Estimates, from a fitted model

Columns: ML-estimated volume per atom [Å³ per atom]; ML-estimated tensile modulus [GPa]; ML-estimated bulk modulus B [GPa]; ML-estimated total thermal conductivity [W/(m K)]; ML-estimated enthalpy of formation [eV/atom]
C5HK2O4 = 13.64, 25, 21, 2.07, -0.9
Sb$_5$VO$_{10}$ = 15.33, 62, 36, 1.65, -1.7
Mn0.02Ga1.98O3 (R-3c) = 9.80, 270, 220, 12.4, -2.2
Hg3Br2O2 = 21.7, 31, 48, 0.79, -0.56
Rb2As7Pt = 27.2, 39, 27, 1.19, -0.42
ZrPdH8C2PCl6 = 16.71, 14, 10, 1.22, -0.76
GeNi$_2$Ti = 12.60, 130, 170, 9.3, -0.57
K$_2$Mo$_3$WO$_{12}$ = 15.28, 59, 47, 2.01, -2.1
CsCdI$_3$ = 42.2, 17, 14, 0.335, -1.2
Ga6Ag2H12BrN3 = 13.21, 31, 25, 1.55, -0.26
TlTe6O7N3H2 = 17.66, 32, 24, 1.11, -0.47
Lu$_2$GaSn$_2$ (Immm) = 23.4, 100, 73, 16.4, -0.65
Co$_5$B$_5$S$_{17}$ = 16.32, 79, 47, 6.6, -0.49
BaSrTc$_6$S$_2$O$_{27}$ = 15.18, 45, 31, 1.98, -1.7
TbBaFeNiO$_5$ (P4mm) = 12.84, 160, 110, 3.37, -2.6
CaH$_6$O$_6$As$_4$ (C2/c) = 13.28, 33, 26, 1.90, -1.1
H$_6$AuC$_2$SeCl$_3$ = 15.15, 12, 10, 1.06, -0.25
NaBC$_4$Br$_8$ = 26.1, 11, 10, 0.98, -0.32
Sc$_2$Ti$_2$Co (P6$_3$/mmc) = 18.43, 79, 90, 6.2, -0.22
CaSbO$_2$I = 21.6, 50, 37, 1.49, -2.0
Sr$_2$GdTaO$_6$ = 14.32, 180, 140, 2.50, -3.5
Ag$_2$HgSiTe$_4$ = 30.2, 36, 39, 0.498, -0.14
Br$_6$Cu$_4$O$_{19}$ = 14.35, 45, 27, 2.12, -0.20
NdHP$_4$O$_{12}$ = 12.64, 69, 53, 2.05, -2.6